Machine-learning estimates, not calculations

Q: What does ML-predicted HSE06 give for interstitial H next to interstitial Li in baddeleyite-type HfO2?
A: The binding energy (positive if they attract) (H_i(-1) + Li_i(-1) → H_i–Li_i(-2)) is 0.06 eV.

Task: estimate the ML-predicted HSE06 result for a complex of Ag at a Si site and the Si vacancy in diamond cubic Si.
Answer: binding energy (positive if they attract) (Ag_Si(+1) + v_Si(0) → Ag_Si–v_Si(+1)) 3.01 eV

Q: What does estimated HSE06 give for the As_Si-Mg_Si pair in 4H-SiC?
A: The binding energy (positive if they attract) (Fermi level at the conduction band's bottom) is 0.9 eV.

Q: What does surrogate HSE06 give for a complex of a magnesium atom occupying a germanium site and an extra, interstitial potassium atom in rutile GeO2?
A: The binding energy (positive if they attract) (Fermi level at the conduction band's bottom) is 1.18 eV.

Task: estimate the ML-HSE06 result for W on Ga's site next to W on In's site in crystalline InGaZnO4, with Ga and Zn ordered in rows.
Answer: charge-neutral pair binding energy -0.17 eV

Q: What does ML-predicted HSE06 give for a single Zr atom replacing Al directly beside substitutional Te on the O site in α-Al2O3?
A: The defect-pair binding energy for Te_O(+2) + Zr_Al(+1) → Te_O–Zr_Al(+3) is -0.19 eV.

Q: What does ML-predicted HSE06 give for an empty P lattice site next to Cl at an interstitial site in zinc-blende InP?
A: The binding energy of the pair in charge state +2 is 1.21 eV.

Task: estimate the ML-estimated HSE06 result for the nearest-neighbour pair of one Zr atom in place of a host Be atom and the Cr interstitial in wurtzite BeO.
Answer: binding energy with pair and constituents neutral 2.17 eV

Task: estimate the ML-HSE06 result for a complex of Ge occupying one Zr site and a single W atom replacing Zr at nearest-neighbour separation in monoclinic ZrO2.
Answer: binding energy (positive if they attract) (Fermi level at the conduction band's bottom) -0.25 eV

Task: estimate the estimated HSE06 result for chlorine at an oxygen site paired with an extra, interstitial nitrogen atom in fluorite CeO2.
Answer: E_B (neutral) 1.69 eV

Q: What does ML-estimated HSE06 give for Mn at an interstitial site and a single Be interstitial on neighbouring sites in β-Ga2O3 (C2/m)?
A: The binding energy of the +5 complex is -1.43 eV.

Q: What does surrogate HSE06 give for the O_As-Se_As complex in zinc-blende GaAs (F-43m)?
A: The energy gain upon O_As(-1) + Se_As(+1) → O_As–Se_As(0) is 0.71 eV.

Task: estimate the estimated HSE06 result for the Si_Mo substitutional defect in the first coordination shell of W at a site normally held by Mo in 2H-MoS2 (P63/mmc).
Answer: binding energy (positive if they attract) (between neutral defects) -0.17 eV

Task: estimate the surrogate HSE06 result for the Se_N-Ni_i complex in BN (F-43m).
Answer: energy released by the reaction Se_N(+1) + Ni_i(+2) → Se_N–Ni_i(+3) -1.62 eV

Q: What does surrogate HSE06 give for the Ag-on-Cd substitution immediately neighbouring the Li interstitial in zinc-blende CdTe?
A: The binding energy evaluated at the valence band's top is 0.3 eV.

Task: estimate the ML-HSE06 result for the first-neighbour pair formed by a single Si atom replacing O and H at an interstitial site in bixbyite In2O3.
Answer: complex binding energy, Si_O(+4) + H_i(+1) → Si_O–H_i(+5) -0.98 eV

Task: estimate the estimated HSE06 result for the La_Sn substitutional defect in the first coordination shell of one Be atom in an interstitial position in rutile SnO2.
Answer: association energy for La_Sn(-1) + Be_i(+2) → La_Sn–Be_i(+1) 1.24 eV

Q: What does ML-HSE06 give for the 1NN complex of the In_Cu substitutional defect with Si on the Cu sublattice in cuprite Cu2O?
A: The reaction energy gain for In_Cu(+1) + Si_Cu(+1) → In_Cu–Si_Cu(+2) is -0.4 eV.

Q: What does estimated HSE06 give for F on O's site next to Nb on Si's site in α-quartz SiO2 (P3221)?
A: The binding energy in the neutral charge state is 2.3 eV.

Q: What does ML-estimated HSE06 give for the In_Al-H_i complex in rhombohedral LaAlO3?
A: The energy lowering upon pairing, In_Al(0) + H_i(-1) → In_Al–H_i(-1) is 0.27 eV.

Task: estimate the estimated HSE06 result for interstitial Na beside a Cr atom occupying a Ge site in zinc-blende SiGe (an ordered alloy).
Answer: Fermi-level-dependent binding energy at the valence band's top 0.12 eV

Task: estimate the ML-predicted HSE06 result for a single Si atom replacing O in the first coordination shell of a single C atom replacing Ti in rutile TiO2 (P42/mnm).
Answer: fixed-charge binding energy (q = +2) 2.96 eV

Task: estimate the ML-HSE06 result for a nearest-neighbor pair of a Li interstitial and F replacing a N atom in wurtzite GaN (P63mc).
Answer: binding energy in the neutral charge state 0.44 eV

Task: estimate the ML-estimated HSE06 result for C on As's site next to Mg on Al's site in zinc-blende AlAs.
Answer: binding energy (attraction positive) for C_As(-1) + Mg_Al(-1) → C_As–Mg_Al(-2) -0.25 eV